Within ML-HSE06, Ba2Mn3CoF12 (space group P-1) is found to have an electronic permittivity of 2.38. Within ML-HSE06, Ca2PN3 (space group Cmce) is found to have an electronic permittivity of 4.54. Cs2CaHgF6 (space group Fm-3m) was studied in ML-HSE06, where its electronic permittivity equals 2.34. orthorhombic InK5Se4 (space group No. 61) was studied in ML-HSE06, where its electronic permittivity equals 3.57. TaNbBi2O8 (space group C2/c) was studied in ML-r2SCANh, where its electronic permittivity equals 5.57. orthorhombic Cu2HgSe4Si (space group No. 31) was studied in ML-r2SCAN, where its electronic permittivity by r2SCAN equals 10.4. Within ML-r2SCAN+rVV10 and HSE06, triclinic AgAs2Se6Ta (space group No. 1) is found to have an electronic permittivity of 10.0. monoclinic EuF5Sc (space group No. 15) was studied in ML-HSE06, on the structure from r2SCAN+U, where its electronic permittivity equals 2.30. K3IrSe(CSe3)(Se2)2 (space group Cm) was studied in ML-r2SCAN, where its electronic permittivity equals 5.92. orthorhombic CrCuGaO4 (space group No. 20) was studied in ML-HSE06, where its electronic permittivity equals 4.63. Within ML-r2SCAN, orthorhombic H3LuO2Sr2 (space group No. 66) is found to have an electronic permittivity by r2SCAN of 3.79. rhombohedral GaInS4Zn (space group No. 160) was studied in ML-r2SCAN, where its electronic permittivity equals 5.94. rhombohedral O6PbTa2 (space group No. 166) was studied in ML-HSE06, where its electronic permittivity equals 4.96. tetragonal AlF16KSi3 (space group No. 129) was studied in ML-HSE06, where its electronic permittivity equals 1.86. Within ML-r2SCAN, monoclinic AlAs2LiO7 (space group No. 5) is found to have an electronic permittivity by r2SCAN of 3.12. Within ML-r2SCAN, rhombohedral I2Sn2Te (space group No. 166) is found to have an electronic permittivity by r2SCAN of 11.8. trigonal AlCo2LaO5 (space group No. 143) was studied in ML-r2SCAN+U and HSE06, where its electronic permittivity equals 3.94. Within ML-r2SCANh, tetragonal Ba3In2O6 (space group No. 139) is found to have an electronic permittivity of 3.98. Within ML-r2SCAN, monoclinic Mg3N4SiSr (space group No. 8) is found to have an electronic permittivity by r2SCAN of 4.82. triclinic F16Fe3Pd2Tb3 (space group No. 2) was studied in ML-r2SCAN, where its electronic permittivity by r2SCAN equals 3.39. trigonal GeSi2Te5 (space group No. 150) was studied in ML-HSE06, on the structure from r2SCAN+rVV10, where its electronic permittivity in HSE06 equals 11.7. orthorhombic BrGa (space group No. 63) was studied in ML-HSE06, on the structure from rev-vdW-DF2, where its electronic permittivity in HSE06 equals 7.13. Within ML-HSE06, trigonal GaGeTe3 (space group No. 162) is found to have an electronic permittivity of 12.7. Within ML-r2SCAN and r2SCAN+rVV10, tetragonal CdHgMg2Se4 (space group No. 121) is found to have an electronic permittivity of 5.86.